formula	symmetry	case	method	VBM depth below vacuum [eV]
monoclinic O4 Si1 Zr1	No. 15	(110) facet, from the bulk band edges	ML-HSE06	7.58
monoclinic O8 Sn3 Zn2	No. 12	(111) facet, from the bulk band edges	ML-HSE06	8.13
CdZnTe2	Pmc21	(110) surface, from the bulk band edges	ML-HSE06	5.64
orthorhombic Ga1 Lu1 Sr2 Te5	No. 36	(010) facet, from the bulk band edges	ML-HSE06	5.84
orthorhombic Ca1 I2	No. 55	(201) facet, from the bulk band edges	ML-HSE06	7.00
MgNb3O6	P21/c	(010) surface, from the bulk band edges	ML-r²SCAN	4.41
FrRbTiSe3	C2/m	(101) surface, from the bulk band edges	ML-r²SCAN	4.65
orthorhombic Pb2 S2 Se1 Sr1	No. 71	(100) facet, from the bulk band edges	ML-r2SCAN+rVV10	4.52
calcium ferrite-type SrSc₂O₄	-	(100) facet, from the bulk band edges	ML-HSE06	4.69
Li2RuTaO6	Pc	(110) surface, from the bulk band edges	ML-r²SCAN	6.73
La2FeAlO6	P21/c	(100) surface, from the bulk band edges	ML-HSE06	6.68
trigonal Bi2 S5 Zn2	No. 164	(0001) facet, from the bulk band edges	ML-HSE06	6.39
cubic Cl2 Pd1	No. 205	(111) facet, from the bulk band edges	ML-HSE06	7.50
rhombohedral O4 Zn2 Zr1	No. 148	(21-31) facet, from the bulk band edges	ML-HSE06	7.66
tetragonal Al2 O6 Sr3	No. 139	(105) facet, from the bulk band edges	ML-r²SCAN	4.39
orthorhombic La2 O5 Sn1	No. 56	(210) facet, from the bulk band edges	ML-r²SCAN	6.03
U2(SeO4)3	R-3	(0001) surface, from the bulk band edges	ML-r²SCAN	7.22
monoclinic Cu3 Fe5 N4 O21	No. 13	(001) facet, from the bulk band edges	ML-HSE06	8.65
monoclinic Cu1 P2 S9 Zn3	No. 12	(110) facet, from the bulk band edges	ML-HSE06	6.57
monoclinic Fr3 H1 O8 Se2	No. 11	(100) facet, from the bulk band edges	ML-HSE06	6.95
tetragonal Be1 Te5 Zn4	No. 82	(110) facet, from the bulk band edges	ML-r2SCAN+rVV10	5.40
Li2GaAlO4	P2/m	(001) surface, from the bulk band edges	ML-r²SCAN	4.53
monoclinic Br6 C2 Pd1	No. 14	(100) facet, from the bulk band edges	ML-HSE06	7.11
tetragonal Ac3 At1 O4	No. 123	(001) facet, from the bulk band edges	ML-r²SCAN	6.18